Values estimated by a neural network for known or invented materials.

| Compound | Symmetry | System | Theory | Remark | Result |
|---|---|---|---|---|---|
| BaReO₄Cl | #31 | - | ML-r²SCAN | - | effective mass (holes) 5.8 m_e |
| RaZnAsF | #129 | point defect O_F | ML-r2SCAN with HSE06 band edges | further charges may be stable | (0/-) charge transition level above the VBM 0.05 eV |